Crystal & Method & Remark & Result \\
\hline
interface of Ge with ZnS0.6875Te0.3125 grown on Ge(001) & ML-HSE06+SOC & this method failed a lab check & valence band offset of Ge with respect to ZnS0.6875Te0.3125 1.1 eV \\
AlAs0.8125P0.1875/Zn0.8125Cd0.1875S0.875Se0.125 on GaAs(110) & ML-HSE06+SOC & this method failed a lab check & valence band offset of AlAs0.8125P0.1875 with respect to Zn0.8125Cd0.1875S0.875Se0.125 0.9 eV \\
interface of In0.0625Al0.75Ga0.1875As0.75P0.25 with In0.625Ga0.375P grown on GaAs(001) & ML-HSE06+SOC & this method failed a lab check & valence band offset of In0.0625Al0.75Ga0.1875As0.75P0.25 with respect to In0.625Ga0.375P -0.1 eV \\
interface of In0.5Ga0.5As0.3125P0.6875 with In0.5625Ga0.4375P grown on In0.5625Ga0.4375P(001) & ML-HSE06+SOC & this method failed a lab check & valence band offset of In0.5Ga0.5As0.3125P0.6875 with respect to In0.5625Ga0.4375P 0.2 eV \\
interface of InAs with Si0.125Ge0.875 grown on In0.875Al0.125As(001) & ML-HSE06+SOC & this method failed a lab check & valence band offset of InAs with respect to Si0.125Ge0.875 -0.6 eV \\
In0.5Ga0.5As0.3125P0.6875/In0.25Al0.75As on GaAs(001) & ML-HSE06+SOC & this method failed a lab check & valence band offset of In0.5Ga0.5As0.3125P0.6875 with respect to In0.25Al0.75As 0.1 eV \\
interface of Si0.0625Ge0.9375 with Al0.1875Ga0.8125Sb grown on In0.75Al0.25As(001) & ML-HSE06+SOC & this method failed a lab check & valence band offset of Si0.0625Ge0.9375 with respect to Al0.1875Ga0.8125Sb 0.1 eV \\
In0.6875Ga0.3125P/In0.8125Al0.1875P on InP(001) & ML-HSE06+SOC & this method failed a lab check & valence band offset of In0.6875Ga0.3125P with respect to In0.8125Al0.1875P 0.2 eV \\